Q: What does ML-HSE06 hybrid DFT give for Al2Te2Se [C2221]?
A: The high-frequency dielectric constant ε∞ is 6.20.

Q: What does ML-r2SCAN meta-GGA give for Nb2O5 [Imma]?
A: The high-frequency dielectric constant ε∞ is 4.97.

Task: estimate the ML-r2SCAN meta-GGA result for Cd3AgPS6 [Cc].
Answer: electronic dielectric permittivity εel (r2SCAN meta-GGA) 5.85

Q: What does ML-HSE06 hybrid DFT give for SrHf2GeO6 [R-3]?
A: The high-frequency dielectric constant ε∞ is 4.10.

Q: What does ML-HSE06 hybrid DFT give for ordered ThCd0.5Zn0.5AsN [P21]?
A: The high-frequency dielectric constant ε∞ is 10.2.

Q: What does ML-HSE06 hybrid DFT give for LiRa3Te2C3O12 [P1]?
A: The high-frequency dielectric constant ε∞ is 3.34.

Task: estimate the ML-r2SCAN+U and HSE06 result for NiRa3Sb2O9 [P63/mmc].
Answer: high-frequency dielectric constant ε∞ 3.90

Q: What does ML-r2SCAN meta-GGA give for YLiSeS [P3m1]?
A: The electronic dielectric permittivity εel (r2SCAN meta-GGA) is 4.99.

Task: estimate the ML-HSE06 hybrid DFT result for MnCr(PO4)2 [P21/m].
Answer: high-frequency dielectric constant ε∞ 3.53

Task: estimate the ML-HSE06 hybrid DFT result for ordered B3Sb2Te2Br0.5Cl1.5N3 [C2/c].
Answer: high-frequency dielectric constant ε∞ 6.89

Task: estimate the ML-r2SCAN meta-GGA result for ordered MgSi0.5Ge0.5F6 [R-3].
Answer: electronic dielectric permittivity εel (r2SCAN meta-GGA) 1.95

Task: estimate the ML-HSE06 hybrid DFT result for SbH38C24NO4 [P-1].
Answer: high-frequency dielectric constant ε∞ 2.62

Q: What does ML-HSE06 hybrid DFT give for Mg3BSe2OF3 [P63/m]?
A: The high-frequency dielectric constant ε∞ is 3.35.

Task: estimate the ML-HSE06 hybrid DFT result for CaTiB2O6 [R-3].
Answer: high-frequency dielectric constant ε∞ 3.53

Task: estimate the ML-r2SCAN meta-GGA result for HgZn2F6 [P-31m].
Answer: electronic dielectric permittivity εel (r2SCAN meta-GGA) 2.72

Q: What does ML-r2SCAN0 give for OsLaO4 [P21/c]?
A: The high-frequency dielectric constant ε∞ is 5.74.